Neural-network predictions for known or invented materials (not first-principles results):

ML-r²SCAN+rVV10 with HSE06 band edges gives CuAu(101) on CdF2(111) (fluorite structure) a φ_Bn of 0.71 eV. ML-r²SCAN+rVV10 with HSE06 band edges gives Sc(0001) on ZrO2(001) (baddeleyite structure) a φ_Bn of 0.72 eV. ML-r²SCAN+rVV10 with HSE06 band edges gives orthorhombic perovskite-type LaScO3(001) covered by Co(0001) a φ_Bn of 2.25 eV. ML-r²SCAN+rVV10 with HSE06 band edges predicts that Pt3Sn(111) on ScN(001) (rock salt structure) has a φ_Bn of 0.08 eV. ML-r²SCAN+rVV10 with HSE06 band edges gives NiAl(110) on LaPO4(010) (monazite structure) a φ_Bn of 3.36 eV. ML-r²SCAN+rVV10 with HSE06 band edges predicts that bixbyite-type Y2O3(110) covered by In(101) has a φ_Bn of 1.92 eV. ML-r²SCAN+rVV10 with HSE06 band edges predicts that bixbyite-type Y2O3(110) covered by Ni(001) has a φ_Bn of 2.32 eV. ML-r²SCAN+rVV10 with HSE06 band edges gives Pd(111) on MgO(110) (rock salt structure) a φ_Bn of 3.62 eV. ML-r²SCAN+rVV10 with HSE06 band edges predicts that wurtzite-type ZnO(10−10) covered by Bi(0001) has a φ_Bn of 0.30 eV. ML-r²SCAN+rVV10 with HSE06 band edges gives rock salt-type LiCl(110) covered by Na(110) a φ_Bn of 2.32 eV. ML-r²SCAN+rVV10 with HSE06 band edges predicts that In2O3(11−20) (corundum type) covered by Be(0001) has a φ_Bn of -0.73 eV. ML-r²SCAN+rVV10 with HSE06 band edges gives fluorite-type CdF2(111) covered by NiAl(110) a φ_Bn of 0.18 eV. ML-r²SCAN+rVV10 with HSE06 band edges predicts that X1 oxyorthosilicate-type La2SiO5(100) covered by Ta(110) has a φ_Bn of 1.82 eV. ML-r²SCAN+rVV10 with HSE06 band edges gives scheelite-type PbWO4(001) covered by Os(0001) a φ_Bn of 1.78 eV. ML-r²SCAN+rVV10 with HSE06 band edges predicts that TiN(001) on YAlO3(001) (orthorhombic perovskite structure) has a φ_Bn of 2.72 eV. ML-r²SCAN+rVV10 with HSE06 band edges predicts that Rh(111) on AlN(10−10) (wurtzite structure) has a φ_Bn of 3.43 eV.